Rough figures, taken from calculations and perturbed at random

baddeleyite-type HfO2, Li interstitial beside Sn substituting for Hf | approximate HSE06 | transition level above valence band (+1/-1) 3.89 eV
wurtzite AlN, complex of hafnium on the aluminum site and a missing aluminum atom | approximate HSE06 | 0/-1 level relative to the VBM 2.42 eV
alpha-Al2O3 [R-3c], complex of Ca at an Al site and substitutional Zn on the Al sublattice | approximate HSE06 | transition level above valence band (-1/-2) 2.02 eV